Neural-network predictions for known or invented materials (not calculations).

Within ML-r2SCAN with HSE06 band edges, antisite silicon on the manganese sublattice in orthorhombic AsMnPSi (I2₁2₁2₁) (remark: further charges may be stable) is found to have a trap level E_t − E_v (+/0) of 1.2 eV.
Antisite phosphorus on the lithium sublattice in orthorhombic AlCdLiP₂ (I2₁2₁2₁) was studied in ML-r2SCAN with HSE06 band edges (remark: further charges may be stable), where its trap level E_t − E_v (+/0) equals 1.2 eV.
Oxygen-site nitrogen in monoclinic O₃Rb₃SV (P2₁/m) was studied in ML-r2SCAN with HSE06 band edges (remark: further charges may be stable), where its trap level E_t − E_v (+/0) equals 0.9 eV.
Zinc-site iron in rhombohedral ordered ZnSe₀.₈S₀.₂ (R3m) was studied in ML-HSE06 (remark: further charges may be stable), where its trap level E_t − E_v (+/0) equals 0.4 eV.
Within ML-HSE06, oxygen-site nitrogen in monoclinic Ca₂(C₂O₄)Cl₂·2H₂O (C2/m) (remark: further charges may be stable) is found to have a trap level E_t − E_v (+/0) of 2.9 eV.
Interstitial K in KCr3Se3 (P63/m) was studied in ML-HSE06 (remark: further charges may be stable), where its trap level E_t − E_v (+/0) equals 1.7 eV.
Within ML-HSE06, a vacant arsenic site in orthorhombic As₃Si₃Sr (Pnma) (remark: further charges may be stable) is found to have a trap level E_t − E_v (+/0) of 0.6 eV.
The lithium interstitial in trigonal Br₇Nb₃S (P3m1) was studied in ML-DD-RSH-CAM (remark: further charges may be stable), where its trap level E_t − E_v (+/0) equals 1.6 eV.
Within ML-HSE06, O on N's site in Ta3N5 (Cmcm) (remark: further charges may be stable) is found to have a trap level E_t − E_v (+/0) of 2.3 eV.
Within ML-r2SCAN+rVV10 with HSE06 band edges, interstitial H in NbOF3 (Cmcm) (remark: further charges may be stable) is found to have a trap level E_t − E_v (+/0) of 3.9 eV.
A native nitrogen interstitial in monoclinic ordered Ga₀.₈₇₅Al₀.₁₂₅N (Cm) was studied in ML-r2SCAN with HSE06 band edges (remark: further charges may be stable), where its trap level E_t − E_v (+/0) equals 2.0 eV.
Tin-site indium in monoclinic stannous monofluorophosphate (P2₁/c) was studied in ML-r2SCAN+rVV10 with HSE06 band edges (remark: further charges may be stable), where its trap level E_t − E_v (+/0) equals 1.5 eV.
Barium-site tin in monoclinic barium indium niobate (P2₁/c) was studied in ML-r2SCAN with HSE06 band edges (remark: further charges may be stable), where its trap level E_t − E_v (+/0) equals 1.9 eV.
Within ML-DD-RSH-CAM, Li on Cd's site in CdSe (F-43m) (remark: further charges may be stable) is found to have a trap level E_t − E_v (+/0) of 0.1 eV.
Within ML-DD-RSH-CAM, phosphorus-site selenium in orthorhombic InP₃Si (Pnma) (remark: further charges may be stable) is found to have a trap level E_t − E_v (+/0) of 0.4 eV.
Within ML-HSE06, Al on Mg's site in MgTa2O6 (P42/mnm) (remark: further charges may be stable) is found to have a trap level E_t − E_v (+/0) of 3.9 eV.